{"compound": "lanthanum tin nitride (La3SnN2)", "space_group": "#59", "system": "(011) slab", "method": "ML-r²SCAN+rVV10", "vacuum work function [eV]": 2.65}
{"compound": "Na3Gd2SnGe6Os6", "space_group": "P31m", "system": "(0001) surface", "method": "ML-r²SCAN", "vacuum work function [eV]": 2.52}
{"compound": "Os2GeP", "space_group": "P21/c", "system": "(210) surface", "method": "ML-r²SCAN", "vacuum work function [eV]": 4.94}
{"compound": "La7Pt4Sn2", "space_group": "I4cm", "system": "(100) surface", "method": "ML-r²SCAN", "vacuum work function [eV]": 2.95}